Estimates, from a fitted model

Columns: ML-estimated enthalpy of formation ΔH_f [eV/at.]; ML-estimated microhardness [GPa]; ML-estimated bulk modulus B [GPa]
Cd2Ni | -0.06, 2.91, 84
Al0.2Ti0.8B0.56 | -0.73, 13.9, 165
CaH2Br2O | -1.74, 0.84, 22.8
Cs5Te3 | -1.17, 0.53, 12.5
Cr2SiH4O10 | -1.61, 3.34, 29.7
Sr3CrO5 | -2.89, 6.5, 89
Cr0.05V5.95C5 | -0.60, 18.2, 257
Al3Ga | -0.04, 2.05, 74